{"compound": "BaCu4SP2", "space_group": "P4/nmm", "method": "ML-r2SCAN+rVV10", "formation energy [eV per atom]": -0.57}
{"compound": "Sn10Te6PbSe5", "space_group": "Amm2", "method": "ML-r2SCAN+rVV10", "formation energy [eV per atom]": -0.35}
{"compound": "Ta2WMo8", "space_group": "P4/nmm", "method": "ML-rev-vdW-DF2", "formation energy [eV per atom]": -0.09}
{"compound": "Y5AgTe4", "space_group": "I4/m", "method": "ML-HSEsol", "formation energy [eV per atom]": -1.31}